non-crystalline B0.63Si0.24Y0.13Ox by ML-r²SCAN+rVV10 (remark: a learned potential made the glass) => tensile modulus 49.6 GPa
monoclinic Mg6Zn2NiRu [P2/m] by ML-r2SCAN => bulk modulus B0 65 GPa
non-crystalline Al0.53Si0.25Y0.22Ox by ML-r2SCAN (remark: a learned potential made the glass) => per-atom formation energy -3.23 eV atom⁻¹
triclinic Na3Y7Sc8Te6S36 [P1] by ML-HSE06 => predicted E_gap 2.09 eV